Q: What does ML-r²SCAN give for Cu2HgSnTe3N (#8)?
A: The compression modulus is 54 GPa.